Surrogate-model predictions

hexagonal Ru(101̄1)/orthorhombic CoB(001) junction | ML-predicted r2SCAN+rVV10 | work of separation W_sep 5.12 J m-2
tetragonal FeNi(101)/tetragonal Ba₃In₂O₆(001) junction | ML-predicted r2SCAN+rVV10 (remark: this method failed a lab check: work of separation) | work of separation W_sep 1.6 J m-2
Pm-3m HfIr3(111) on R-3m GaGeTe(0001) | ML-predicted r2SCAN+rVV10 (remark: this method failed a lab check: work of separation) | work of separation W_sep 1.22 J m-2
hexagonal Ta₄AlC₃(0001)/rock-salt NbN(100) junction | ML-predicted r2SCAN+rVV10 | work of separation W_sep 3.15 J m-2
rutile-type RuO₂(110)/B1 TbTe(100) junction | ML-predicted r2SCAN+rVV10 | work of separation W_sep 2.92 J m-2
tetragonal CuGaSe₂(101)/trigonal ThCu₂P₂(0001) junction | ML-predicted r2SCAN+rVV10 | work of separation W_sep 0.71 J m-2
rhombohedral Ga₂O₃(101̄1)/cubic antiperovskite Sr₃BiN(110) junction | ML-predicted r2SCAN+rVV10 | work of separation W_sep 1.57 J m-2
face-centered cubic Al(111)/B1 HoS(100) junction | ML-predicted r2SCAN+rVV10 | work of separation W_sep 1.23 J m-2
cubic YMg(110)/hexagonal SrAg₅(112̄1) junction | ML-predicted r2SCAN+rVV10 | work of separation W_sep 1.9 J m-2
hexagonal Zn(0001)/orthorhombic PtGe₂(010) junction | ML-predicted r2SCAN+rVV10 | work of separation W_sep 1.48 J m-2
orthorhombic Cu₂GeTe₃(010)/cubic CrN(100) junction | ML-predicted r2SCAN+rVV10 (remark: this method failed a lab check: work of separation) | work of separation W_sep 0.77 J m-2
trigonal HfTe₂(0001)/InSe(0001) (P6̄m2) junction | ML-predicted r2SCAN+rVV10 (remark: this method failed a lab check: work of separation) | work of separation W_sep 0.27 J m-2
Pm-3m AuZn(110) on Fm-3m CaO(100) | ML-predicted r2SCAN+rVV10 (remark: this method failed a lab check: work of separation) | work of separation W_sep 0.9 J m-2
hexagonal Be(101̄1)/orthorhombic CaCl₂(010) junction | ML-predicted r2SCAN+rVV10 (remark: this method failed a lab check: work of separation) | work of separation W_sep 0.45 J m-2
cubic AlAs(110)/orthorhombic BaAu₂P₄(001) junction | ML-predicted r2SCAN+rVV10 | work of separation W_sep 1.16 J m-2
TaN(101̄1) (P6̄2m)/body-centered cubic Ta(100) junction | ML-predicted r2SCAN+rVV10 | work of separation W_sep 3.9 J m-2
cubic Ca(110)/tetragonal NaMgAs(101) junction | ML-predicted r2SCAN+rVV10 (remark: this method failed a lab check: work of separation) | work of separation W_sep 1 J m-2
orthorhombic BaCl₂(100)/cubic Ca₃SnO(100) junction | ML-predicted r2SCAN+rVV10 | work of separation W_sep 0.64 J m-2
orthorhombic Nb₅B₆(010)/tetragonal AgGaS₂(101) junction | ML-predicted r2SCAN+rVV10 (remark: this method failed a lab check: work of separation) | work of separation W_sep 2.78 J m-2
hcp Er(101̄1)/tetragonal BaHI(001) junction | ML-predicted r2SCAN+rVV10 (remark: this method failed a lab check: work of separation) | work of separation W_sep 0.6 J m-2
monoclinic ZrTe₃(001)/hexagonal MoSe₂(0001) junction | ML-predicted r2SCAN+rVV10 (remark: this method failed a lab check: work of separation) | work of separation W_sep 0.3 J m-2
P63/mmc Os(0001) on Pm-3m PdCu3(100) | ML-predicted r2SCAN+rVV10 | work of separation W_sep 4.17 J m-2
tetragonal Pd₄Se(110)/3C-Ag(100) junction | ML-predicted r2SCAN+rVV10 | work of separation W_sep 2.89 J m-2
TiSi₂(111) (Fddd)/cubic LuMg(100) junction | ML-predicted r2SCAN+rVV10 | work of separation W_sep 3.17 J m-2
hexagonal Mg(0001)/orthorhombic V₃B₄(112) junction | ML-predicted r2SCAN+rVV10 | work of separation W_sep 2.5 J m-2
cubic ScPt(111)/α-V₃S(110) junction | ML-predicted r2SCAN+rVV10 | work of separation W_sep 2.66 J m-2
Pt(111) on Sc-ended ScB2(0001) (aluminium diboride structure) | ML-predicted r2SCAN+rVV10 (remark: this method has passed no lab check, and failed one on pairs that react) | work of separation W_sep 5.51 J m-2
orthorhombic Ag₅SbS₄(010)/rhombohedral Bi₂Te₃(0001) junction | ML-predicted r2SCAN+rVV10 | work of separation W_sep 0.25 J m-2
Sr(111) on YAlO3(010) (orthorhombic perovskite structure) | ML-predicted r2SCAN+rVV10 (remark: this method failed a lab check: a work of adhesion's change between two substrates) | work of separation W_sep 2.39 J m-2
hexagonal WC(112̄0)/B35 CoSn(101̄0) junction | ML-predicted r2SCAN+rVV10 | work of separation W_sep 3.67 J m-2
B2 NdZn(111)/orthorhombic Ag₅SbS₄(010) junction | ML-predicted r2SCAN+rVV10 (remark: this method failed a lab check: work of separation) | work of separation W_sep 2.41 J m-2
hexagonal Mo₂GaC(0001)/hexagonal TaS₂(0001) junction | ML-predicted r2SCAN+rVV10 | work of separation W_sep 2.68 J m-2